Machine-learning estimates, not calculations

At the ML-predicted r²SCAN+rVV10 level, P213 PtAl(100) on P2/c ScNbO4(010) (remark: this method failed a lab check: work of separation) shows an interface separation energy of 1.39 J/m². According to ML-predicted r²SCAN+rVV10, a MnPd(110) (P4/mmm)/bismuth ferrite (11-20) (R3c) stack (remark: this method failed a lab check: work of separation) has an interface separation energy of 2.09 J/m². At the ML-predicted r²SCAN+rVV10 level, a silver(111) (Fm-3m)/vanadium diboride (10-12) (P6/mmm) stack shows an interface separation energy of 2.44 J/m². At the ML-predicted r²SCAN+rVV10 level, a tungsten(110) (Im-3m)/GST(0001) (P-3m1) stack (remark: this method failed a lab check: work of separation) shows an interface separation energy of 1.88 J/m². According to ML-predicted r²SCAN+rVV10, the cobalt monosilicide (110) (FeSi type)–CuAu(101) interface (remark: this method has passed no lab check, and failed one on pairs that react) has a work of interfacial separation per unit area of 2.49 J/m². At the ML-predicted r²SCAN+rVV10 level, a cadmium diphosphide (100) (Pna21)/calcium sulfide (100) (Fm-3m) stack shows an interface separation energy of 0.46 J/m². At the ML-predicted r²SCAN+rVV10 level, a hafnium diselenide (0001) (P-3m1)/magnesium selenide (100) (Fm-3m) stack shows an interface separation energy of 0.27 J/m². At the ML-predicted r²SCAN+rVV10 level, I41/amd Sn(110) on Pnma LaAsTe(100) (remark: this method failed a lab check: work of separation) shows an interface separation energy of 1.06 J/m². At the ML-predicted r²SCAN+rVV10 level, P21/m HfTe3(001) on Fd-3m ZnCr2O4(100) (remark: this method failed a lab check: work of separation) shows an interface separation energy of 0.43 J/m². According to ML-predicted r²SCAN+rVV10, a Rb2PtS2(011) (Immm)/calcium stannate (01-12) (R-3) stack has an interface separation energy of 0.52 J/m². According to ML-predicted r²SCAN+rVV10, a lead sulfide (110) (Fm-3m)/Sr2SnS4(010) (Ama2) stack has an interface separation energy of 0.56 J/m². According to ML-predicted r²SCAN+rVV10, a ScRh3(100) (Pm-3m)/nickel germanide (001) (Pnma) stack has an interface separation energy of 4.01 J/m².